crystal & space group & method & remark & result \\
\hline
a-As34Ge23Se26S17 & - & an ML model of a learned potential & - & density 4.0 g/cm³ \\
rhombohedral AlGaFeRhF12(01-12) slab & R-3 & ML-r²SCAN & - & ionization potential 8.4 eV \\
tetragonal RbFeO3 & I4mm & ML-HSE & - & estimated band gap 1.7 eV \\
Ba0.5Pb0.5Hf0.75Ti0.25O3/BaSnO3 interface grown on La0.5Bi0.5LuO3(001) & - & an ML model of a dielectric-dependent hybrid + SOC & this method failed a lab check & electron barrier from the first layer into the second -1.7 eV \\
InGaAs2(001)–LaS interface & - & ML-r²SCAN & - & interface energy 0.3 J/m² \\
KTaO3/Sr0.5Ca0.5Zr0.5Hf0.5O3 interface grown on LaScO3(001) & - & an ML model of a dielectric-dependent hybrid + SOC & this method failed a lab check & hole barrier from the first layer into the second 0.4 eV \\
monoclinic Sc2In4Te9O36 & P21/c & ML-r²SCAN+U and HSE06 & - & static dielectric constant 12 \\
monolayer WSSe (Se side down) on Ti2CCl2 & - & ML-r²SCAN+rVV10 & - & unrelaxed work of separation 0.3 J/m² \\